Estimates, from a fitted model

For each compound: ML-estimated formation enthalpy per atom [eV/atom]; ML-estimated Debye temperature [K]; ML-estimated bulk modulus [GPa]
I4/mmm Mo4W3, -0.04 415 285
Pmn21 Li3WO3N, -1.96 394 49.1
R3m NaRuNO, -0.72 405 101
Sc2Zn, -0.35 363 70
InN2Na3, -0.15 382 55
Cs12Be6IrO14, -2.01 197 34.3
Sr3Si4, -0.47 331 49.2
HFe(SeO4)2, -1.00 336 39.9
CdFe3Br8, -0.87 154 20.6
LuGe13, -0.09 314 76
IrS3, -0.48 391 126
Pt(PO2)2, -1.79 255 33.7
Cu3C, 0.35 351 139
VPb3, 0.11 125 48.9
Tb2Te3, -1.60 203 54
Ni2SeGe, -0.33 280 107
LiGaH4, -0.14 294 10.0
In2O2P2, -1.09 295 67
V3W, -0.05 331 199
Immm Eu2N3Sn, -0.98 356 133
YbSi2, -0.55 355 84
Tl2O2, -0.78 164 59
TiH, -0.39 592 119
Cs2KLuCl6, -2.51 172 19.6
Cd2SiH2O5, -1.82 348 76
AlSiMo, -0.44 591 175
In2Te3AgH, -0.22 146 24.0
Eu3In15Fe2, -0.29 190 55
CsFeAuCl6, -1.12 132 14.9
NdFeSe3, -1.29 233 69
Cs2ReBr6, -1.27 114 12.8
Cs2RbLuCl6, -2.49 160 18.5